A fitted model's guesses for materials that may not exist

When InCr(GaO3)2 (R-3) (at 300 K) is calculated with ML-r²SCAN+U, the isotopically pure lattice thermal conductivity is 13.4 W/(m K). We ran ML-r²SCAN+U on InGaCr2O6 (R3) (at 300 K) and found that its isotopically pure lattice thermal conductivity is 14.1 W/(m K). We ran ML-r²SCAN+rVV10 on Cs₃ZnSb₂Si₂ (C2, No. 5) (temperature: 300) and found that its mean lattice thermal conductivity with one isotope of each element at 300 K by the Boltzmann equation in r2SCAN is 0.36 W/(m K). We ran ML-r²SCAN+U on NaVF₄ (P2₁/c, No. 14) (300 K) and found that its isotopically pure lattice thermal conductivity is 2.09 W/(m K).